Machine-learning estimates, not calculations

When As on O's site next to W on Ce's site in ceria (CeO2) is calculated with ML-estimated HSE06 (remark: shallow levels aren't counted), the position of the +8/+7 level above the VBM is 0.07 eV.
When La on Hf's site next to Mo on Si's site in hafnon, HfSiO4 is calculated with ML-estimated HSE06 (remark: shallow levels aren't counted), the +1/0 thermodynamic level (from VBM) is 3.37 eV.
We ran estimated HSE06 on Fe on Al's site next to interstitial Cl in 2H-AlN (remark: shallow levels aren't counted) and found that its 0/-1 ionization level above the VBM is 3.58 eV.
We ran estimated HSE06 on the C-on-B substitution as a nearest neighbour of Zn substituting for B in cubic BN (remark: shallow levels aren't counted) and found that its ε(+1/0) referenced to the valence band edge is 0.29 eV.
We ran ML-estimated HSE06 on a vacancy of As next to interstitial F in ZB GaAs (remark: shallow levels aren't counted) and found that its 0/-2 thermodynamic level (from VBM) is 1.17 eV.
We ran surrogate HSE06 on substitutional N on the O sublattice paired with an extra, interstitial Fe atom in α-quartz SiO2 (remark: shallow levels aren't counted) and found that its transition level above valence band (+2/+1) is 0.59 eV.
When interstitial Cr beside a missing N atom in beta-Si3N4 (P63/m) is calculated with ML-HSE06 (remark: shallow levels aren't counted), the 0/-1 thermodynamic level (from VBM) is 3.69 eV.
We ran estimated HSE06 on the Ba_Zr-Mn_i pair in m-ZrO2 (remark: shallow levels aren't counted) and found that its location of ε(-2/-3) above the valence band edge is 4.96 eV.
When the Sr_Mo substitutional defect paired with W at a site normally held by Mo at nearest-neighbour distance in 2H-MoS2 (P63/mmc) is calculated with estimated HSE06 (remark: shallow levels aren't counted), the transition level above valence band (0/-1) is 0.33 eV.
We ran ML-HSE06 on a nearest-neighbor pair of Re at an Al site and K on the Al site in zinc-blende AlAs (remark: shallow levels aren't counted) and found that its +1/0 thermodynamic level (from VBM) is 0.5 eV.
When the S_O-Be_i pair in m-HfO2 is calculated with ML-estimated HSE06 (remark: shallow levels aren't counted), the position of the +4/+2 level above the VBM is 1.56 eV.
When a nearest-neighbor pair of a W atom occupying a Si site and a Mn_Si substitution in zircon, ZrSiO4 is calculated with ML-predicted HSE06 (remark: shallow levels aren't counted), the +1/0 ionization level above the VBM is 3.36 eV.
When the Ta_W-Be_i pair in 2H-WS2 (P63/mmc) is calculated with surrogate HSE06 (remark: shallow levels aren't counted), the +1/0 charge-state transition energy above the VBM is 1.33 eV.
We ran estimated HSE06 on the nearest-neighbour configuration of a single Pt atom replacing Si and the Sn_Si substitutional defect in 4H-SiC (P63mc) (remark: shallow levels aren't counted) and found that its location of ε(+1/0) above the valence band edge is 0.36 eV.
When a nearest-neighbor pair of a B_Ge substitution and Ag in place of one Ge atom in argutite (GeO2) is calculated with surrogate HSE06 (remark: shallow levels aren't counted), the thermodynamic charge transition level (+1/0) from the valence band is 0.27 eV.
When a complex of a single Zn atom replacing O and Ta on the Zn sublattice at nearest-neighbour separation in wurtzite ZnO (P63mc) is calculated with ML-HSE06 (remark: shallow levels aren't counted), the ε(+1/0) referenced to the valence band edge is 2.45 eV.